Learned estimates of DFT results for real and hypothetical materials (not first-principles results)

We ran ML-r2SCAN+rVV10 on BiLaK2Te4 [No. 10] and found that its mh* is 1.05 m₀.
When C9H6F3NOSe [No. 4] is calculated with ML-r2SCAN+rVV10, the mh* is 6.8 m₀.
When CdH2S2 [No. 12] is calculated with ML-r2SCAN+rVV10, the mh* is 1.33 m₀.
We ran ML-r2SCAN+U on PbMnO4Zn [No. 62] and found that its mh* is 2.43 m₀.
When YZnCdOF5 [No. 14] is calculated with ML-r2SCAN+rVV10, averaged at 300 K, the mean hole effective mass mh* is 2.66 m₀.
When Y3CoO6 [R-3] is calculated with ML-r2SCAN, the mh* is 9.5 m₀.
We ran ML-r2SCAN+rVV10 on C16H24CaN6O10S4 [No. 2] and found that its mh* is 11.5 m₀.
When C4H2Ag2O4 [No. 14] is calculated with ML-r2SCAN+rVV10, the mh* is 2.81 m₀.
When K5OBrCl2 [Immm] is calculated with ML-r2SCAN, the mh* is 1.64 m₀.
We ran ML-r2SCAN on Cu3Cs4F10 [No. 5] and found that its mh* is 13.1 m₀.
We ran ML-r2SCAN on AgBiOBr2 [Cmcm] and found that its mh* is 1.36 m₀.
When TiNiS2O6 [No. 146] is calculated with ML-r2SCAN+U, the mh* is 4.5 m₀.
We ran ML-r2SCAN+rVV10 on Tl4Nb2S11 [P-1] and found that its mh* is 2.27 m₀.
When Li3MgMnN3 [R-3] is calculated with ML-r2SCAN, the mh* is 4.0 m₀.
We ran ML-r2SCAN+rVV10 on ordered CaTe0.2S0.8 [No. 156] and found that its mh* is 0.93 m₀.
We ran ML-r2SCAN+U on Pt3MnO6 [No. 65] and found that its mh* is 0.95 m₀.